Estimates, from a fitted model

# ML-estimated electrical resistivity [μΩ-cm]; ML-estimated enthalpy of formation from the elements [eV/at.]; ML-estimated thermal conductivity [W m⁻¹ K⁻¹]; ML-estimated Debye temperature [K]
HoCo2As2: 76 -0.75 13 332
Al16In6Ge7: 20.6 -0.06 39 258
SmPt3Ge: 125 -0.9 7.2 225
Ba3BrSn (Pm-3m): 138 -1.2 0.56 162
Co7S8: 208 -0.50 7.6 415
PbRu: 108 0.19 10 211
AgNb5S8: 334 -1.2 2.7 298
MoOAl: 107 -1.5 9 544
Gd2As2Rh2Au: 131 -1.0 6.1 232
ErTaB4: 20.2 -0.8 49 671
La3Ni2B1.6C0.4N2.92: 76 -1.1 13 328
La3Ni1.92Zn0.08B2N2.92: 67 -1.1 14 329
TaGeRh: 244 -0.61 6.6 352
SrNbS3: 224 -1.7 2.3 283
Sc6PdTe2: 160 -0.9 4.0 262
LiSn3.6O0.4Ru: 105 -0.42 7.3 258
Yb5AlSn3: 100 -0.74 2.5 203
CeZnGe: 181 -0.71 2.8 299
RhB: 34.3 -0.43 40 517
Na0.15Al0.98Ge1.85Ga0.014: 76 -0.11 10 296
Ti0.94Pt0.06: 107 -0.13 9 333
ScAlCo3: 60 -0.43 17 456
ErFe3Pt2: 72 -0.48 13 280
SiNi5: 31.6 -0.32 27 453